Approximate values from a learned model for materials that may not exist

Q: What does ML-r²SCAN give for SrPd8S2 in C2/m?
A: The imaginary part of the interband dielectric function at 5 eV is 5.06.

Task: estimate the ML-r2SCAN+rVV10 with HSE06 band edges result for tetragonal PbF4 (001) covered by cubic SrMg (100) (remark: this method failed a lab check).
Answer: p-type Schottky barrier 3.96 eV

Task: estimate the ML-r2SCAN+U result for Zn2ScTaO6 in R3.
Answer: first moment of the normalized phonon density of states 340 cm-1

Task: estimate the ML-r²SCAN result for Ga5Ir6Y in Cmmm.
Answer: incompressibility K 220 GPa

Task: estimate the ML-r2SCAN+U and HSE06 result for Sn3Sr2O8 in P6_3.
Answer: highest longitudinal piezoelectric coefficient g 50 mV m/N

Q: What does ML-r²SCAN give for In4Cu2Sc3 in C2/m?
A: The longitudinal sound velocity is 4.61 km s⁻¹.

Task: estimate the ML-HSE06 result for Cu3PSe3S in Pmn2_1.
Answer: electronic contribution to the polarizability 27.5 Å³ per formula unit

Task: estimate the ML-r²SCAN result for HfTi7 in Immm.
Answer: density of states at the Fermi level with spin-orbit coupling 0.90 per eV per atom